Surrogate-model predictions

TiAl(101) on Zr-ended ZrB2(0001) (aluminium diboride structure) | ML-predicted r²SCAN+rVV10 (remark: this method has passed no lab check, and failed one on pairs that react) | ideal work of separation: 3.82 J m⁻²
Ag(001)/TaN-terminated TaN(11−21) (ε-TaN structure) interface | ML-predicted r²SCAN+rVV10 (remark: this method has passed no lab check, and failed one on pairs that react) | ideal work of separation: 2 J m⁻²
In2Si2O7(010) on top of InGaO3(10-12) | ML-predicted r²SCAN+rVV10 | ideal work of separation: 1.57 J m⁻²
P63/mmc Hf(10-10) on P-3m1 Mg3Sb2(01-11) | ML-predicted r²SCAN+rVV10 (remark: this method failed a lab check: work of separation) | ideal work of separation: 1.88 J m⁻²